Estimates for ideal, clean interfaces

W(111) (Im$\bar{3}$m)/monoclinic BiO$_2$(111) by surrogate r²SCAN+rVV10 (remark: this method failed a lab check: work of separation) => work of separation 6 J/m²
Cmcm TaB(111) on P-3m1 Ta2C(0001) by surrogate r²SCAN+rVV10 => work of separation 5.9 J/m²